Estimated by a model fitted to DFT

ML-estimated r²SCAN+rVV10 predicts that I4/mmm MoSi<sub>2</sub>(001) on top of Pmn2<sub>1</sub> Te<sub>2</sub>SO<sub>7</sub>(010) (remark: this method failed a lab check: work of separation) has an ideal work of separation of 1 J m-2.
ML-estimated r²SCAN+rVV10 predicts that Sc-terminated ScB<sub>2</sub>(0001) covered by Sc(0001) (remark: this method has passed no lab check, and failed one on pairs that react) has an ideal work of separation of 2.8 J m-2.
ML-estimated r²SCAN+rVV10 predicts that P4/nmm HfSiS(001) on top of P4<sub>2</sub>/nmc ZrO<sub>2</sub>(100) (remark: this method failed a lab check: work of separation) has an ideal work of separation of 0.8 J m-2.
ML-estimated r²SCAN+rVV10 gives Im-3m Li(110) on top of P2/c ScNbO<sub>4</sub>(110) (remark: this method failed a lab check: work of separation) an ideal work of separation of 1.6 J m-2.
ML-estimated r²SCAN+rVV10 gives Pa-3 PdSb<sub>2</sub>(110) on top of Fm-3m TaN(100) an ideal work of separation of 1.7 J m-2.
ML-estimated r²SCAN+rVV10 predicts that P2<sub>1</sub>/m ZrTe<sub>3</sub>(001) on top of I4<sub>1</sub>/amd Mo<sub>2</sub>N(001) has an ideal work of separation of 1.6 J m-2.
ML-estimated r²SCAN+rVV10 predicts that C2/m Zn<sub>2</sub>V<sub>2</sub>O<sub>7</sub>(021) on top of Cmcm InI(001) has an ideal work of separation of 0.4 J m-2.
ML-estimated r²SCAN+rVV10 predicts that Cmcm CaTi<sub>2</sub>O<sub>4</sub>(021) on top of Pm-3m CoGa(110) has an ideal work of separation of 2.8 J m-2.
ML-estimated r²SCAN+rVV10 gives R-3m CdCl<sub>2</sub>(0001) on top of Fd-3m Ge(100) an ideal work of separation of 0.2 J m-2.
ML-estimated r²SCAN+rVV10 gives P2<sub>1</sub>3 PtAl(110) on top of P3<sub>1</sub>21 AlAsO<sub>4</sub>(01-12) (remark: this method failed a lab check: work of separation) an ideal work of separation of 1.9 J m-2.
ML-estimated r²SCAN+rVV10 gives Pa-3 PtP2(110) on F-43m SiGe(110) an ideal work of separation of 2.5 J m-2.
ML-estimated r²SCAN+rVV10 predicts that Cc Cu<sub>2</sub>SiS<sub>3</sub>(010) on top of P2<sub>1</sub>3 FeSi(110) has an ideal work of separation of 1.5 J m-2.
ML-estimated r²SCAN+rVV10 predicts that Im-3m W(100) on top of R-3c Ti<sub>2</sub>O<sub>3</sub>(11-20) has an ideal work of separation of 3.3 J m-2.
ML-estimated r²SCAN+rVV10 predicts that Pnma HfSi(001) on top of P-6m2 MoP(10-10) has an ideal work of separation of 2.6 J m-2.
ML-estimated r²SCAN+rVV10 gives P-6m2 GaSe(0001) on top of I4/mmm Cs<sub>2</sub>HgO<sub>2</sub>(101) an ideal work of separation of 0.2 J m-2.
ML-estimated r²SCAN+rVV10 gives Cmcm BaPdS2(010) on Fm-3m TmN(100) an ideal work of separation of 0.7 J m-2.
ML-estimated r²SCAN+rVV10 predicts that Fe(110) on MoN(10−11) (δ-MoN structure) (remark: this method has passed no lab check, and failed one on pairs that react) has an ideal work of separation of 4 J m-2.
ML-estimated r²SCAN+rVV10 gives Pmmn Ag3Sn(001) on F-43m BP(100) (remark: this method failed a lab check: work of separation) an ideal work of separation of 1.8 J m-2.
ML-estimated r²SCAN+rVV10 predicts that Nb<sub>2</sub>O<sub>5</sub>(110) covered by La(001) (remark: this method failed a lab check: a work of adhesion's change between two substrates) has an ideal work of separation of 2.7 J m-2.
ML-estimated r²SCAN+rVV10 gives Fd-3m Bi<sub>2</sub>Ru<sub>2</sub>O<sub>7</sub>(100) on top of Fm-3m YB<sub>12</sub>(100) an ideal work of separation of 2.9 J m-2.
ML-estimated r²SCAN+rVV10 gives MgO(110) covered by Ti(0001) (remark: this method failed a lab check: a work of adhesion's change between two substrates) an ideal work of separation of 2.8 J m-2.
ML-estimated r²SCAN+rVV10 gives Sn-terminated CaSnO<sub>3</sub>(010) covered by In(101) (remark: this method failed a lab check: a work of adhesion's change between two substrates) an ideal work of separation of 1.1 J m-2.
ML-estimated r²SCAN+rVV10 gives Pmn2<sub>1</sub> TaIrTe<sub>4</sub>(001) on top of Fm-3m NiSi<sub>2</sub>(111) an ideal work of separation of 0.6 J m-2.
ML-estimated r²SCAN+rVV10 gives Fm-3m Rh(111) on top of R-3m KSmS<sub>2</sub>(0001) (remark: this method failed a lab check: work of separation) an ideal work of separation of 0.4 J m-2.